Output of a DFT surrogate for real and hypothetical materials (not simulated directly).

formula; symmetry; functional; CB1–CB2 separation [eV]
Th5H6N6O4; #2; ML-r²SCAN+rVV10; 0.41
calcium tin tungsten oxide (CaSn2WO8); #12; ML-r2SCAN meta-GGA; 0.96
Ba2MgSi6O6N6; R-3; ML-r2SCAN meta-GGA; 0.60
potassium thallium lead chloride (KTlPb2Cl6); #146; ML-r²SCAN+rVV10; 0.06
thallium zinc platinum fluoride (TlZnPtF6); #102; ML-r2SCAN meta-GGA; 0.01
cadmium nickel tungsten oxide (Cd2NiWO6); #12; ML-r2SCAN meta-GGA; 0.47
Ca2SbO4I; #57; ML-r2SCAN meta-GGA; 0.40
Al2Zn2In4Te11; Imm2; ML-r²SCAN+rVV10; 0.29
ZnCrO4; P21/c; ML-r2SCAN meta-GGA; 0.03
C17H20N2O; #147; ML-r²SCAN+rVV10; 0.04
potassium indium uranium oxide (K3InU2O9); #164; ML-r2SCAN meta-GGA; 0.13
silver bromide (AgBr4); #1; ML-r²SCAN+rVV10; 0.76
KSbSe; #29; ML-r²SCAN+rVV10; 0.03
Ge17H20MgNS; #2; ML-r²SCAN+rVV10; 0.27
strontium hafnium tin sulfide (SrHf2SnS6); #62; ML-r2SCAN meta-GGA; 0.00
P17H16N4S; P-1; ML-r²SCAN+rVV10; 0.13